Estimates, from a fitted model

We study Zn₀.₀₅Mg₀.₉₅CoH₁₆Cl₄O₈, whose ML-estimated mean atomic volume is 10.7 Å³.

Working with LaZn₂TaN₄? Remember its ML-estimated volume per atom is 13.6 Å^3.